Calculated results with some random noise added

Calculations on Al(Hf)–H(i) in polar orthorhombic hafnium dioxide (Pca21) with approximate HSE yield a transition level above valence band (+1/0) of 0.13 eV.

Calculations on Ga(Al)–V(O) in alpha-aluminium oxide with approximate HSE yield a transition level above valence band (0/-1) of 7.4 eV.

With approximate HSE, we obtain for B(Be)–F(O) in wurtzite beryllia (P63mc) (remark: B_Be–F_O(-3) can rearrange into a lower defect; B_Be–F_O(-4) can rearrange into a lower defect; B_Be–F_O(-4) may not be converged; B_Be–F_O can rearrange into a lower defect) a transition level above valence band (-3/-4) of 8.68 eV.

Calculations on P(Si)–N(i) in 4H-silicon carbide with approximate HSE (remark: N_i can rearrange into a lower defect) yield a binding energy (positive if they attract) (Fermi level at the valence band's top) of -0.3 eV.

Calculations on Al on Si's site next to a vacancy of Si in diamond cubic Si (Fd-3m) with approximate HSE yield a binding energy (positive if they attract) (Al_Si(-1) + v_Si(+2) → Al_Si–v_Si(+1)) of 1.43 eV.

Calculations on Cl(O)–Cl(O) in monoclinic gallia with approximate HSE yield a binding energy (positive if they attract) (Cl_O(+1) + Cl_O(+1) → Cl_O–Cl_O(+2)) of 0.2 eV.

Calculations on B on Ge's site next to interstitial H in diamond-cubic Ge (Fd-3m) with approximate HSE yield a binding energy (positive if they attract) (B_Ge(-1) + H_i(+1) → B_Ge–H_i(0)) of 1 eV.

Calculations on a V(Cd) center in CdTe (cadmium telluride) with approximate HSE yield a transition level above valence band (0/-2) of 0.87 eV.

With approximate HSE, we obtain for F(O)–Ti(Hf) in HfZrO4 (HZO) (Pc) (long-range-ordered alloy) a binding energy (positive if they attract) (between neutral defects) of 2.07 eV.

Calculations on Al(Zn)–In(Zn) in ZnO (zinc(II) oxide) with approximate HSE yield a binding energy (positive if they attract) (Al_Zn(+1) + In_Zn(+1) → Al_Zn–In_Zn(+2)) of -0.21 eV.

With approximate HSE, we obtain for P(Te)–V(Zn) in ZnTe (zinc telluride) (remark: the host may rearrange around P_Te–v_Zn(+1); P_Te–v_Zn can rearrange into a lower defect) a binding energy (positive if they attract) (P_Te(-1) + v_Zn(0) + 2 h⁺ → P_Te–v_Zn(+1)) of 1.03 eV.

With approximate HSE, we obtain for V(As)–V(Ga) in CuAu-I ordered InGaAs2 (long-range-ordered alloy) (remark: v_Ga can rearrange into a lower defect) a binding energy (positive if they attract) (v_As(+1) + v_Ga(-3) → v_As–v_Ga(-2)) of 1.62 eV.

With approximate HSE, we obtain for F(O)–Sn(In) in bixbyite indium sesquioxide a binding energy (positive if they attract) (Fermi level at mid-gap) of -0.25 eV.

Calculations on In(Sn)–In(Sn) in rutile stannic oxide with approximate HSE yield a transition level above valence band (+1/0) of 0.69 eV.

With approximate r²SCAN, we obtain for interstitial S (S(i)) diffusion in anatase titania (I41/amd) (doubly positive) a migration barrier (in all three dimensions) of 1.3 eV.

With approximate r²SCAN, we obtain for diffusion of the N(O)-V(O) complex in zircon-type hafnium orthosilicate (I41/amd) (singly negative) (remark: At the highest saddle the closed shell isn't the lowest electronic state) a migration barrier (along [0 1 0]) of 4.33 eV.